Compound	Symmetry	Case	Theory	Remark	Result
RePr₃O₈	P2₁/c	praseodymium interstitial (Prᵢ)	an ML model of the study of a defect (r²SCAN, against HSE06's band edges)	further charges may be stable	defect's formation energy in mid-gap, under the growth that favours it 1.24 eV
cesium diuranate	C2/m	uranium on the cesium site (UCs), in the growth that favours it most	ML-r²SCAN with HSE06 band edges	further charges may be stable	formation energy with Fermi level in mid gap 1.11 eV
GdDyTl2Se4	R-3m	interstitial Tl, in the growth that favours it most	ML-r²SCAN+rVV10 with HSE06 band edges	further charges may be stable	formation energy with Fermi level in mid gap 1.92 eV
rubidium 2-thiobarbiturate	C2/m	nitrogen vacancy (VN), in the growth that favours it most	ML-r²SCAN with HSE06 band edges	further charges may be stable	formation energy with Fermi level in mid gap 2.14 eV
BiK₃O	P1	hydrogen interstitial defect (Hᵢ)	an ML model of the study of a defect (r²SCAN, against HSE06's band edges)	further charges may be stable	defect's formation energy in mid-gap, under the growth that favours it 0.90 eV
BaSi₇N₁₀	Pc	sulfur dopant on a nitrogen site (SN), in the growth that favours it most	ML-r²SCAN with HSE06 band edges	further charges may be stable	formation energy with Fermi level in mid gap 2.47 eV
CaMgSi	Pnma	Er on Ca's site, in the growth that favours it most	ML-r²SCAN with HSE06 band edges	further charges may be stable	formation energy with Fermi level in mid gap 0.27 eV
monoclinic zirconium molybdate	C2/c	hydrogen interstitial defect (Hᵢ)	an ML model of the study of a defect (r²SCAN, against HSE06's band edges, with one trapped carrier's self-interaction removed)	further charges may be stable	defect's formation energy in mid-gap, under the growth that favours it -0.27 eV
InMnO₄	P1̄	hydrogen interstitial defect (Hᵢ)	an ML model of the study of a defect (r²SCAN, against HSE06's band edges)	further charges may be stable	defect's formation energy in mid-gap, under the growth that favours it -0.02 eV
ScPS₃	Pnma	manganese dopant on a scandium site (MnSc), in the growth that favours it most	ML-r²SCAN+rVV10 with HSE06 band edges	further charges may be stable	formation energy with Fermi level in mid gap 0.37 eV
Mg2SnGeAs4	I-4	Ge vacancy, in the growth that favours it most	ML-r²SCAN+rVV10 with HSE06 band edges	further charges may be stable	formation energy with Fermi level in mid gap 1.76 eV
actinium oxide	R3̄m	fluorine dopant on an oxygen site (FO), in the growth that favours it most	ML-r²SCAN+rVV10 with HSE06 band edges	further charges may be stable	formation energy with Fermi level in mid gap -1.42 eV
GaAl7O12	R-3	Si on Ga's site	an ML model of the study of a defect (r²SCAN, against HSE06's band edges, with one trapped carrier's self-interaction removed)	further charges may be stable	defect's formation energy in mid-gap, under the growth that favours it 0.71 eV
strontium selenide	Fm3̄m	yttrium dopant on a strontium site (YSr), in the growth that favours it most	ML-r²SCAN+rVV10 with HSE06 band edges	further charges may be stable	formation energy with Fermi level in mid gap -0.93 eV
ErLiS₂	R3̄m	sulfur vacancy (VS), in the growth that favours it most	ML-r²SCAN with HSE06 band edges	further charges may be stable	formation energy with Fermi level in mid gap -0.21 eV
Tl₂SiS₃	P1̄	bromine dopant on a sulfur site (BrS), in the growth that favours it most	ML-r²SCAN+rVV10 with HSE06 band edges	further charges may be stable	formation energy with Fermi level in mid gap 0.59 eV
AlLaSe₃	C2/m	iron dopant on a selenium site (FeSe), in the growth that favours it most	ML-r²SCAN with HSE06 band edges	further charges may be stable	formation energy with Fermi level in mid gap 2.01 eV
AlInO₃	P6₃/mmc	chlorine interstitial defect (Clᵢ)	an ML model of the study of a defect (r²SCAN, against HSE06's band edges)	further charges may be stable	defect's formation energy in mid-gap, under the growth that favours it 6.60 eV
W₂InRbO₈	P2/c	tungsten on the indium site (WIn), in the growth that favours it most	ML-r²SCAN with HSE06 band edges	further charges may be stable	formation energy with Fermi level in mid gap -0.50 eV
STGS	P321	hydrogen interstitial defect (Hᵢ)	an ML model of the study of a defect (r²SCAN, against HSE06's band edges)	further charges may be stable	defect's formation energy in mid-gap, under the growth that favours it 0.58 eV
In2TiO5	Pnma	Nb on Ti's site, in the growth that favours it most	ML-r²SCAN with HSE06 band edges	further charges may be stable	formation energy with Fermi level in mid gap -0.64 eV
As₈S₉	P2/c	oxygen dopant on a sulfur site (OS)	an ML model of the study of a defect (r²SCAN+rVV10, against HSE06's band edges)	further charges may be stable	defect's formation energy in mid-gap, under the growth that favours it 0.35 eV
magnesium telluride	Pnma	fluorine dopant on a tellurium site (FTe), in the growth that favours it most	ML-r²SCAN+rVV10 with HSE06 band edges	further charges may be stable	formation energy with Fermi level in mid gap 1.30 eV
mercury tungstate	C2/c	ytterbium dopant on a tungsten site (YbW)	an ML model of the study of a defect (r²SCAN+rVV10, against HSE06's band edges, with one trapped carrier's self-interaction removed)	further charges may be stable	defect's formation energy in mid-gap, under the growth that favours it 3.46 eV